Estimated by a model fitted to DFT

compound	symmetry	case	theory	result
α-Al2O3	-	nearest-neighbour configuration of a single F interstitial and a single Mg atom replacing Al	estimated HSE06	binding energy for E_F pinned at the conduction band's bottom -0.1 eV
AlN	-	pair made of a vanadium interstitial and a Li dopant on an Al site	ML-estimated HSE06 hybrid DFT	Eb (neutral pair from neutral constituents, energy cost of separating the pair) 7.35 eV
alpha-quartz SiO2	P3221	one F atom in place of a host O atom with substitutional Ba on the Si site as its nearest neighbour	surrogate HSE06	fixed-charge binding energy for Ba_Si(-1) + F_O(+1) → Ba_Si–F_O(0) 3.51 eV
beta-Ga2O3	-	complex of Sn replacing a Ga atom and Sr substituting for Ga	surrogate HSE06	charge-conserving binding energy for Sn_Ga(+1) + Sr_Ga(0) → Sn_Ga–Sr_Ga(+1) 0.11 eV
monoclinic HfO2	P21/c	Fe_Hf-Si_Hf pair	surrogate HSE06	binding energy of the complex formed via Fe_Hf(-2) + Si_Hf(0) → Fe_Hf–Si_Hf(-2) 0.47 eV
diamond cubic Si	-	Cl_i-Ni_i pair	estimated HSE06	binding energy (positive if they attract) (Fermi level at the valence band's top) 0.27 eV
rutile GeO2	P42/mnm	Sr on Ge's site next to interstitial Li	surrogate HSE06	binding energy evaluated at the conduction band's bottom 1.11 eV
zinc-blende InP	F-43m	complex of carbon on the phosphorus site and scandium replacing an indium atom	estimated HSE06	reaction energy gain for C_P(-1) + Sc_In(0) + h⁺ → C_P–Sc_In(0) 0 eV
bixbyite In2O3	-	single Na interstitial adjacent to a single C interstitial	surrogate HSE06	charge-conserving binding energy for C_i(+3) + Na_i(+1) → C_i–Na_i(+4) -0.89 eV
rutile SnO2	P42/mnm	complex of Cd substituting for Sn and a F atom occupying an O site	ML-predicted HSE06	Fermi-level-dependent binding energy at mid-gap 1.41 eV
fluorite CaF2	-	F_Ca substitution paired with germanium in place of one calcium atom	surrogate HSE06	binding energy for all-neutral constituents 1.88 eV
germanium	-	P on Ge's site next to Te on Ge's site	ML-HSE06	binding energy with the Fermi level at mid-gap -0.41 eV
bixbyite Sc2O3	-	P_Sc-V_Sc complex	ML-predicted HSE06	complex binding energy with E_F at the conduction band's bottom -1.23 eV
4H-SiC	-	Mg replacing a C atom paired with N in place of one C atom	estimated HSE06	binding energy with pair and constituents neutral 2.73 eV
In0.5Ga0.5As, with In and Ga in alternate (001) planes (the real alloy is mostly random)	-	Sb_In-Zn_In complex	estimated HSE06	binding energy (positive if they attract) (Sb_In(+2) + Zn_In(-1) → Sb_In–Zn_In(+1)) 0.51 eV
Hf0.5Zr0.5O2 in hafnia's polar orthorhombic form, with Hf and Zr in alternate (001) planes	-	interstitial Fe next to interstitial H	estimated HSE06	binding energy associated with Fe_i(0) + H_i(+1) → Fe_i–H_i(+1) 0.25 eV